These calculated values have been blurred a little, so none is exact.

Approximate PBE0 | Ca on Y's site next to Hf on Y's site in cubic Y2O3 (Ia-3) | ε(0/-1) − Ev | about 6.18 eV
The predicted ε(+1/0) − Ev for a nearest-neighbor O(C)–O(C) pair in C (carbon) (Fd-3m, No. 227), using approximate hybrid DFT (HSE06), is 2.78 eV.
For a nearest-neighbor Mg(Si)–Si(C) pair in 4H-silicon carbide, the ε(0/-1) − Ev expected from approximate hybrid DFT (HSE06) is 2.22 eV.
Approximate hybrid DFT (HSE06) ε(-1/-2) − Ev for a nearest-neighbor V(Al)–V(O) pair in theta-aluminum oxide (C2/m, No. 12): about 5.29 eV.
For a nearest-neighbor Ga(Hf)–Ti(Hf) pair in ordered Hf0.5Zr0.5O2 (Pc, No. 7, an ordered alloy) (remark: the host may rearrange around Ga_Hf–Ti_Hf(+1); the host may rearrange around Ga_Hf–Ti_Hf(+2)), approximate DFT (r2SCAN) gives the ε(+2/+1) − Ev as about -0.16 eV.
At the approximate hybrid DFT (HSE06) level, the ε(-1/-2) − Ev for the V(Si) defect in zinc blende Si0.5Ge0.5 (an ordered alloy) is about 1.01 eV.
Going by approximate DFT (r2SCAN), the ε(0/-1) − Ev for Mg on Sc's site next to N on O's site in cubic Sc2O3 (Ia-3) should be about 1.0 eV.
Note on a nearest-neighbor As(N)–V(Ga) pair in wurtzite gallium(III) nitride (P63mc, No. 186) (remark: As_N–v_Ga(0) can rearrange into a lower defect; As_N–v_Ga can rearrange into a lower defect): ε(0/-1) − Ev with approximate DFT (r2SCAN) is about 1.42 eV.
Question: For the Cl(O) defect in cubic yttria, what is the ε(0/-1) − Ev in approximate DFT (r2SCAN)? Answer: about 4.35 eV.
With exchange and correlation described by approximate hybrid DFT (HSE06), the ε(0/-1) − Ev for a nearest-neighbor Fe(Ga)–F(i) pair in hexagonal gallium(III) nitride (remark: Fe_Ga–F_i can rearrange into a lower defect) is about 0.4 eV.
Method: approximate DFT (r2SCAN); property: ε(0/-1) − Ev; structure: Al on Si's site next to B on Si's site in Si2N2O (Cmc21); value: about 0.7 eV.
Here the ε(0/-1) − Ev for the B(N) defect in hexagonal boron nitride is given by approximate PBE0 as 3.49 eV.
Checked the approximate PBE0 ε(+4/+3) − Ev for a nearest-neighbor N(O)–H(i) pair in cubic yttria (Ia-3, No. 206) and got 1.5 eV.
The approximate DFT (r2SCAN) result for the ε(+1/0) − Ev of a nearest-neighbor Cl(S)–Mo(W) pair in tungstenite (tungsten disulphide) (P63/mmc, No. 194) is about 0.66 eV.
